Estimates for ideal, clean interfaces

estimated r2SCAN+rVV10 run on Fm3̄m ErSb(100) grown on P6/mmm YGa₂(0001) finished: separation work = 1.83 J m⁻²
estimated r2SCAN+rVV10 run on Pnnm Ti2Se(100) on I41/a CaWO4(101) (remark: this method failed a lab check: work of separation) finished: separation work = 0.98 J m⁻²
estimated r2SCAN+rVV10 run on F4̄3m BAs(100) grown on P4/mmm K₂PdCl₄(001) finished: separation work = 0.43 J m⁻²
estimated r2SCAN+rVV10 run on I4/mmm TiGa₃(112) grown on P6/mmm NbB₂(112̄0) finished: separation work = 3.29 J m⁻²
estimated r2SCAN+rVV10 run on P4/nmm ThOS(001) grown on P4/nmm PrOI(001) finished: separation work = 0.48 J m⁻²
estimated r2SCAN+rVV10 run on I4₁md NbAs(001) grown on P6/mmm YCo₅(0001) finished: separation work = 4.03 J m⁻²
estimated r2SCAN+rVV10 run on Fm3̄m Co(111) grown on Fm3̄m InTe(100) finished: separation work = 1.84 J m⁻²
estimated r2SCAN+rVV10 run on Fd3̄m YIr₂(110) grown on P4/mbm Nb₃B₂(110) finished: separation work = 4.78 J m⁻²